Predictions of a model fitted to DFT (not simulated directly).

MgCu$_2$In in Pmma, No. 51 | ML-r²SCAN | lowest bare plasma energy over all polarisations: 6.5 eV
CrMnP in P-62m, No. 189 | ML-r²SCAN | lowest bare plasma energy over all polarisations: 1.7 eV
Hf$_3$V$_2$Zn in Cmmm, No. 65 | ML-r²SCAN | lowest bare plasma energy over all polarisations: 1.8 eV
BaZrBe$_2$Al$_{14}$Rh in P4/nmm, No. 129 | ML-r²SCAN | lowest bare plasma energy over all polarisations: 2.4 eV
La$_2$ScAl$_2$ in P4/mbm, No. 127 | ML-r²SCAN | lowest bare plasma energy over all polarisations: 2.2 eV
Sc$_3$Zn$_2$Pd in P6$_3$/mmc, No. 194 | ML-r²SCAN | lowest bare plasma energy over all polarisations: 3.1 eV
Ca$_4$YSc$_3$Zn$_8$Pt$_8$ in P-3m1, No. 164 | ML-r²SCAN | lowest bare plasma energy over all polarisations: 2.8 eV
CeOs2B2 in Fddd | ML-r²SCAN | lowest bare plasma energy over all polarisations: 1.8 eV
Hf6Zn3CrCuSn in I4/mmm | ML-r²SCAN | lowest bare plasma energy over all polarisations: 1.8 eV
Al$_6$CO$_3$W$_2$ in C2/m, No. 12 | ML-r²SCAN | lowest bare plasma energy over all polarisations: 1.3 eV
CrRhO$_4$ in Cmmm, No. 65 | ML-r2SCAN+U | lowest bare plasma energy over all polarisations: 2.3 eV
Mg$_4$Rh$_3$Al in P3$_2$, No. 145 | ML-r²SCAN | lowest bare plasma energy over all polarisations: 3.1 eV
Er5P4S in I4/m | ML-r²SCAN | lowest bare plasma energy over all polarisations: 3.6 eV
Ti$_4$RhCu$_2$Al in R-3m, No. 166 | ML-r²SCAN | lowest bare plasma energy over all polarisations: 2.3 eV
N$_3$Al$_5$ in P2/m, No. 10 | ML-r²SCAN | lowest bare plasma energy over all polarisations: 1.6 eV
Sr8Y2CuBiAu3 in P21/m | ML-r²SCAN | lowest bare plasma energy over all polarisations: 1.3 eV
HfTi$_{10}$In$_2$Ga$_2$Sn$_4$ in P4/mmm, No. 123 | ML-r²SCAN | lowest bare plasma energy over all polarisations: 1.7 eV
BaAuZn$_2$ in R3m, No. 160 | ML-r²SCAN | lowest bare plasma energy over all polarisations: 2.8 eV
HfScZn$_{12}$Pd$_4$ in Cm, No. 8 | ML-r²SCAN | lowest bare plasma energy over all polarisations: 3.3 eV
Y$_{16}$PtSi$_{11}$ in P-4, No. 81 | ML-r²SCAN | lowest bare plasma energy over all polarisations: 0.9 eV
Sb$_2$S in P-3m1, No. 164 | ML-r2SCAN+rVV10 | lowest bare plasma energy over all polarisations: 1.3 eV
Pt3Au2Ga in P-3m1 | ML-r²SCAN | lowest bare plasma energy over all polarisations: 5.4 eV
Nb$_3$MoB$_7$ in Cmcm, No. 63 | ML-r²SCAN | lowest bare plasma energy over all polarisations: 4.1 eV
SrPt$_2$NiAl in I-4m2, No. 119 | ML-r²SCAN | lowest bare plasma energy over all polarisations: 3.5 eV
CaRhZn in Imma, No. 74 | ML-r²SCAN | lowest bare plasma energy over all polarisations: 3.6 eV
V$_7$Ni in Im-3m, No. 229 | ML-r²SCAN | lowest bare plasma energy over all polarisations: 4.6 eV
YGa$_2$Pd$_2$ in Cmcm, No. 63 | ML-r²SCAN | lowest bare plasma energy over all polarisations: 3.6 eV
SrLaPt$_2$Zn$_2$ in P-3m1, No. 164 | ML-r²SCAN | lowest bare plasma energy over all polarisations: 3.2 eV
V$_2$RuRh$_5$ in I4/mmm, No. 139 | ML-r²SCAN | lowest bare plasma energy over all polarisations: 5.6 eV
ZnV$_5$ in Pmma, No. 51 | ML-r²SCAN | lowest bare plasma energy over all polarisations: 2.3 eV
Ca5Au2Sb in P-1 | ML-r2SCAN+rVV10 | lowest bare plasma energy over all polarisations: 1.7 eV
La$_3$Sn$_2$Ge$_4$ in C2/m, No. 12 | ML-r²SCAN | lowest bare plasma energy over all polarisations: 2.9 eV